Within ML-PBEsol, NaTaW₃O₁₂ (C2/c) is found to have a bulk modulus of 71 GPa.
Within ML-r2SCAN, LaCaSi (P4/nmm) is found to have a bulk modulus of 45.5 GPa.
Mg₂ZnGa₈ (P4/mmm) was studied in ML-r2SCAN, where its bulk modulus equals 58 GPa.
Within ML-r2SCAN+rVV10, Ba4CaUCdTeO12 (P21/c) is found to have a bulk modulus of 116 GPa.